Neither calculated nor measured, every value below is a machine-learned model's estimate of what the named method would find. Some random noise has been added.

Question: For a vacancy whose nearest neighbours include one Be in germanium after capturing the Mn interstitial, what is the sequential binding energy (energy with which the preformed neutral cluster holds one further neutral interstitial) in estimated HSE06? Answer: about 3.06 eV.
The estimated HSE06 prediction for the neutral-pair binding energy of the H_i defect with the Sr vacancy as its nearest neighbour in SrTiO3 is 3.27 eV.
Entry for the nearest-neighbour pair of one Zn atom in an interstitial position and the vanadium interstitial in SiGe, ordered as zinc blende (the real alloy is random) (remark: all defects neutral): estimated HSE06 defect-pair binding energy = 1.0 eV.
Note on a single Ag atom replacing Al adjacent to Bi on the Al sublattice in Al2O3 (C2/m): neutral complex binding energy with estimated HSE06 is 4.19 eV.
Within the estimated r2SCAN approximation, the energy of segregation (dopant at the optimal interface site minus dopant in the semiconductor) for Al on the Si sublattice at the boundary between Si3Ge(001) and a film of amorphous Al2O3 (remark: an idealized interface; a learned potential made the glass) takes the value -1.75 eV.
Estimated r2SCAN segregation energy (energy change on moving the dopant from inside the semiconductor to its most stable interface site) for interstitial Nb at the Si(001) face beneath a layer of ZrGe (FeB type) (remark: an idealized interface): -3.15 eV.
With the estimated HSE06 functional, the neutral-state binding energy for Ge (Fd-3m) with an extra B atom between lattice sites sitting right next to a single Li atom replacing Ge works out to 4.2 eV.
Applied to Ge substituting for Zn and an extra Zn atom between lattice sites on neighbouring sites in zinc-blende ZnS, estimated HSE06 gives the binding energy (neutral pair relative to its separate neutral parts, positive if bound) as 1.29 eV.
Q: What is the estimated HSE06 binding energy (cost of moving the two defects far apart, all species neutral) for a pair of adjacent defects in zircon, ZrSiO4 comprising the Cu_Zr substitutional defect and substitutional Sr on the Si site? A: 2.35 eV.
